# Surrogate-model predictions (not simulated directly)

[ML-r2SCAN+rVV10] monoclinic Sc₈As₄P₃S in No. 5: imaginary dielectric function ε_2 (interband only) at 5 eV = 9.0
[ML-DFT-r2SCAN] rhombohedral Mg₂Pt₃In₂ in No. 166: predicted fundamental gap including spin–orbit effects = 0.00 eV